{"compound": "PtLi₈O₆", "space_group": "R3̄, no. 148", "method": "ML-DFT (r2SCAN)", "E_ZPE [meV atom⁻¹]": 78}
{"compound": "ruthenium diselenide", "space_group": "P2₁, no. 4", "method": "ML-DFT (r2SCAN)", "E_ZPE [meV atom⁻¹]": 38.4}
{"compound": "HgCaSi₂As₄", "space_group": "I4̄, no. 82", "method": "ML-DFT (r2SCAN)", "E_ZPE [meV atom⁻¹]": 35.2}
{"compound": "Bi₂MgZrSr", "space_group": "Cmc2₁, no. 36", "method": "ML-r2SCAN+rVV10", "E_ZPE [meV atom⁻¹]": 22.1}
{"compound": "CaNbO3F", "space_group": "P-1", "method": "ML-DFT (r2SCAN)", "E_ZPE [meV atom⁻¹]": 63.5}
{"compound": "PdGeTe", "space_group": "P2₁3, no. 198", "method": "ML-DFT (r2SCAN)", "E_ZPE [meV atom⁻¹]": 26.9}
{"compound": "Hf3ScIr2Ru6", "space_group": "P-3m1", "method": "ML-DFT (r2SCAN)", "E_ZPE [meV atom⁻¹]": 29.2}
{"compound": "Sr6Gd3TaO14", "space_group": "Cmcm", "method": "ML-DFT (r2SCAN)", "E_ZPE [meV atom⁻¹]": 48.5}
{"compound": "Mg2Hf3O8", "space_group": "C2/m", "method": "ML-DFT (r2SCAN)", "E_ZPE [meV atom⁻¹]": 67.1}
{"compound": "SnGa₄O₇", "space_group": "Pmn2₁, no. 31", "method": "ML-DFT (r2SCAN)", "E_ZPE [meV atom⁻¹]": 67.3}
{"compound": "Ga₂MgY₂", "space_group": "P4̄m2, no. 115", "method": "ML-DFT (r2SCAN)", "E_ZPE [meV atom⁻¹]": 27.5}
{"compound": "aluminium fluoride", "space_group": "R3̄c, no. 167", "method": "ML-r2SCAN+U", "E_ZPE [meV atom⁻¹]": 72.5}
{"compound": "Mn₃K₂F₈", "space_group": "C2/m, no. 12", "method": "ML-r2SCAN+U", "E_ZPE [meV atom⁻¹]": 40.8}
{"compound": "Sn₃Ba₃Cl₈F₈", "space_group": "P2₁/c, no. 14", "method": "ML-r2SCAN+rVV10", "E_ZPE [meV atom⁻¹]": 34.7}
{"compound": "TlAgC₂O₆", "space_group": "R3̄, no. 148", "method": "ML-DFT (r2SCAN)", "E_ZPE [meV atom⁻¹]": 95}
{"compound": "Bi₂CaF₈", "space_group": "P4/mcc, no. 124", "method": "ML-DFT (r2SCAN)", "E_ZPE [meV atom⁻¹]": 40.5}